Surrogate-model predictions

## P213 RhSi(111) on Fm-3m Na2O(111)
ML-r2SCAN+rVV10 results
remark: this method failed a lab check: work of separation
work of separation per unit area: 1.52 J/m²